Estimates, from a fitted model

For each compound: ML-estimated Debye temperature [K]; ML-estimated coefficient of thermal expansion [10⁻⁶ K⁻¹]; ML-estimated bulk modulus [gigapascals]; ML-estimated formation enthalpy [eV/at.]
ordered AlSb0.25As0.75 = 360 4.4 70 -0.49
Mg2Pd = 303 18.7 67 -0.51
ErSnNi2 = 303 14.1 119 -0.58
VTiZr = 233 7.8 103 -0.04
Re3Te7 = 154 11.2 40.3 -0.11
SrAg2GePt4 = 211 11.7 140 -0.46
La3Al5O12 = 576 7.9 154 -3.6
Pb0.61Sn0.3Se0.7Te0.39 = 169 18.6 42.3 -0.44
BaZrB = 201 10.0 34.3 -0.33
Mn0.7Sn0.3Se0.8Te0.2 = 203 13.5 40.0 -0.62
NaBaAs = 228 18.9 33.7 -1.0
IrNaOS = 307 12.1 95 -1.0
AuSe0.25S0.75 = 140 16.6 36.2 -0.03
ErNbV = 194 8.0 92 0.00
Na0.2Rb0.8Bi2 = 121 26.2 29.8 -0.33
NdCoNi4 = 350 12.3 136 -0.25
La3Si0.15Ge4.85 = 285 14.7 73 -0.8
Ge1.58Bi0.42Pd = 230 13.8 108 -0.32
Tl0.98Sn0.02 = 79.5 30.8 32.2 0.01
PrZnIr = 198 11.6 102 -0.60
S0.6Te0.4 = 170 28.0 15.8 -0.01
Ce0.94La0.06Sn = 209 14.2 58 -0.8
SrCu2SnSe2S2 (P3221) = 244 11.9 51 -0.9
Mg2BPt3 = 280 11.5 174 -0.67
Er7Mg2Te2 = 216 12.9 55 -0.64
Na2Ca3O4 = 551 16.8 83 -2.7
YCu2Tm2Se2O4 = 295 12.3 99 -2.6
TbCrCu4 = 288 14.3 109 -0.11
Pd5C2Al = 262 11.6 169 -0.21
NdAlSb2 = 248 12.7 66 -0.79
NbTaTiAsZr = 310 7.6 146 -0.61
HoLu3Ag4Sn4 = 260 14.3 78 -0.56